Properties predicted by machine learning for materials that may not exist.

At the ML-r²SCAN level, the (01-12) HgMo₆Se₈ surface (space group R-3, #148) shows a work function of 5.29 eV.

According to ML-r²SCAN, the (001) surface of VMgAl2 (space group I4/mmm) has a work function of 3.64 eV.

At the ML-r²SCAN level, the (021) BeMgP₂ surface (space group Cmcm, #63) shows a work function of 4.56 eV.

According to ML-r2SCAN+rVV10, the (110) LuY₄GeS₄ surface (space group I4/m, #87) has a work function of 2.22 eV.